{"compound": "Ca₂ZnO₃(112) slab", "space_group": "Immm", "method": "ML-RPBE", "DFT (RPBE) adsorption energy for Cl* [eV]": -0.1}
{"compound": "Pd₃PtGaSn₃(010) slab", "space_group": "Pm", "method": "ML-r2SCAN meta-GGA", "H adsorption energy (r2SCAN) [eV]": -0.2}
{"compound": "Cs₂PdAuI₅(311) slab", "space_group": "P4/mmm", "method": "an ML model of the study of adsorption in HSE06+D4 (starting from r2SCAN's structures)", "HSE06-D4 adsorption energy of CO [eV]": -0.6}
{"compound": "TaFePt2", "space_group": "I4/mmm", "system": "(112) surface", "method": "ML-r2SCAN meta-GGA", "F adsorption energy (r2SCAN) [eV]": -1.6}
{"compound": "t-HfO₂(102) slab", "method": "ML-RPBE", "DFT (RPBE) adsorption energy for N* [eV]": 2.1}
{"compound": "FeNi₅Ge₃(101̄1) slab", "space_group": "P6₃/mcm", "method": "ML-r2SCAN meta-GGA", "r2SCAN-calculated adsorption energy E_ads for H₂O [eV]": -0.6}
{"compound": "CsHo₂Te₃(101̄2) slab", "space_group": "P3̄m1", "method": "an ML model of the study of adsorption in HSE06+D4 (starting from r2SCAN's structures)", "HSE06-D4 adsorption energy of OH [eV]": -1.6}
{"compound": "Dy₂Co₁₅Ni₂(101̄1) slab", "space_group": "R3̄m", "method": "ML-RPBE", "DFT (RPBE) adsorption energy for H* [eV]": -0.5}
{"compound": "Cu₂Zn(010) slab", "space_group": "Cmcm", "method": "ML-RPBE", "DFT (RPBE) adsorption energy for O* [eV]": 0.7}
{"compound": "Nb4Ni2N", "space_group": "Fd-3m", "system": "(111) surface", "method": "ML-RPBE", "E_ads of CH₃ (RPBE) [eV]": 0.0}
{"compound": "Zr₂SiAsTe₂(001) slab", "space_group": "P4̄m2", "method": "ML-RPBE", "E_ads of CO (RPBE) [eV]": 0.0}
{"compound": "CaS(101̄0) slab", "space_group": "P6₃/mmc", "method": "ML-RPBE", "DFT (RPBE) adsorption energy for C* [eV]": 4.8}
{"compound": "MoFeB", "space_group": "Cmcm", "system": "(131) surface", "method": "an ML model of the study of adsorption in HSE06+D4 (starting from r2SCAN's structures)", "hydrogen adsorption energy E_ads at the HSE06-D4 level [eV]": -1.0}
{"compound": "Dy₃Ga₆Sn₅(011) slab", "space_group": "Immm", "method": "ML-RPBE", "DFT (RPBE) adsorption energy for O* [eV]": -0.8}
{"compound": "Sr₃Fe₄O₉(011) slab", "space_group": "Pm", "method": "ML-r2SCAN meta-GGA", "N adsorption energy (r2SCAN) [eV]": 1.3}
{"compound": "Sr₂CoRu₂As₃(100) slab", "space_group": "Fm3̄m", "method": "ML-r2SCAN meta-GGA", "O adsorption energy (r2SCAN) [eV]": -1.0}
{"compound": "KBa₂AsO(011) slab", "space_group": "Pnma", "method": "an ML model of the study of adsorption in HSE06 (starting from r2SCAN's structures)", "E_ads of H₂O (HSE06) [eV]": -0.7}
{"compound": "ErFe₂Al₂B(001) slab", "space_group": "Cmm2", "method": "ML-RPBE", "DFT (RPBE) adsorption energy for N* [eV]": -1.5}
{"compound": "Sc2FNi", "space_group": "Amm2", "system": "(001) surface", "method": "an ML model of the study of adsorption in HSE06 (starting from r2SCAN's structures)", "DFT-HSE06 adsorption energy of atomic hydrogen [eV]": -0.8}
{"compound": "AcMnPd2Pt4", "space_group": "P4/nmm", "system": "(001) surface", "method": "ML-RPBE", "DFT (RPBE) adsorption energy for O* [eV]": 0.2}
{"compound": "Ca₆Ni₂Bi(001) slab", "space_group": "Immm", "method": "ML-BEEF-vdW, on RPBE's structures", "N adsorption energy (BEEF-vdW) [eV]": -1.0}
{"compound": "YCo₃Si₂(211) slab", "space_group": "Imma", "method": "ML-r2SCAN meta-GGA", "O adsorption energy (r2SCAN) [eV]": -1.7}
{"compound": "CsRh3O6", "space_group": "P41", "system": "(110) surface", "method": "ML-RPBE", "DFT (RPBE) adsorption energy for O* [eV]": 1.9}
{"compound": "Ca2Nb2O7", "space_group": "P-1", "system": "(10-1) surface", "method": "ML-RPBE", "DFT (RPBE) adsorption energy for H* [eV]": 1.0}